Estimates, from a fitted model

Each compound, then its ML-estimated ε_0
Ce2BaCoS6: 19
Li0.7K0.3F: 6.8
BaPt(PO4)2 [No. 15]: 7.7
LuTeF: 14
Sr2Y2O2Te3 [No. 12]: 15
TiIO: 10
HoCdO3: 15
Pr0.8Nd0.2TaO4 [No. 15]: 21